{"compound": "amorphous Si64P20Mg16 oxide", "method": "ML-r2SCAN+rVV10", "remark": "a learned potential made the glass", "mass density [g/cc]": 2.37}
{"compound": "Ti-Ag compound Ti₂Ag₃", "space_group": "Fdd2, no. 43", "method": "ML-r²SCAN", "electrical resistivity at 300 K [micro-ohm cm]": 60}
{"compound": "CePt₂As₂ (cerium platinum arsenide)", "space_group": "I4/mmm, no. 139", "system": "(107) surface plane", "method": "ML-r²SCAN", "ΔE_NH₃* (r2SCAN) [eV]": -0.91}
{"compound": "Fe-Zn compound FeZn", "space_group": "Pnma, no. 62", "system": "(010) surface plane", "method": "ML-r²SCAN", "work function Φ [eV]": 4.47}
{"compound": "Si₀.₉₇Sc₀.₀₃O₁.₂₁N₀.₅₂ glass", "method": "ML-r²SCAN", "remark": "a learned potential made the glass", "estimated E_gap (incl. tail states) [eV]": 3.40}
{"compound": "Bi₂MgS₄ (bismuth magnesium sulfide)", "space_group": "Fd3̄m, no. 227", "system": "bismuth antisite on the magnesium site", "method": "ML-HSE06", "remark": "further charges may be stable", "E(+/0) - E_VBM [eV]": 1.93}
{"compound": "Ce-Ti-Pd compound Ce₄Ti₃Pd₂", "space_group": "P2₁/m, no. 11", "system": "(201̄) surface plane", "method": "ML-r2SCAN+rVV10", "work function Φ [eV]": 3.11}
{"compound": "1L-BiOI/graphite", "method": "ML-r2SCAN+rVV10 with HSE06 band edges", "remark": "this method failed a lab check", "electron barrier height [eV]": -0.15}
{"compound": "amorphous Si58Y24Fe18 oxynitride with 24% N", "method": "ML-r2SCAN+rVV10", "remark": "a learned potential made the glass", "mass density [g/cc]": 3.71}
{"compound": "Li-Zr-Mn-Ir compound LiZr₁₅Mn₆Ir", "space_group": "I4/mmm, no. 139", "system": "(001) surface plane", "method": "ML-r²SCAN", "meta-GGA (r2SCAN) adsorption energy for *H [eV]": -0.97}
{"compound": "Hf solute in Pt at 400 K", "method": "ML-r²SCAN", "Gibbs free energy of grain boundary segregation [eV]": -0.11}
{"compound": "ZnInAsS", "space_group": "R3m, no. 160", "system": "arsenic antisite on the sulfur site", "method": "ML-r2SCAN+rVV10 with HSE06 band edges", "remark": "further charges may be stable", "E(0/−) - E_VBM [eV]": 0.00}
{"compound": "Si2NiBi4Se2S7", "space_group": "P-1", "method": "ML-r2SCAN+rVV10", "compression modulus [GPa]": 29.3}
{"compound": "Fe₆₃B₂₀Ta₁₇ glass", "method": "ML-r²SCAN", "remark": "a learned potential made the glass", "mass density [g/cc]": 9.83}
{"compound": "K₄CeU₃S₈ (potassium cerium uranium sulfide)", "space_group": "R3̄m, no. 166", "system": "(0001) surface plane", "method": "ML-r2SCAN+rVV10", "surface energy [J/m2]": 0.60}
{"compound": "BiLuO₃/Ba₀.₅Pb₀.₅SnO₃ heterojunction, pseudomorphic on BaTiO₃(001)", "method": "an ML model of a dielectric-dependent hybrid+SOC", "remark": "this method failed a lab check", "conduction band offset Ec(Ba₀.₅Pb₀.₅SnO₃) − Ec(BiLuO₃) [eV]": -1.52}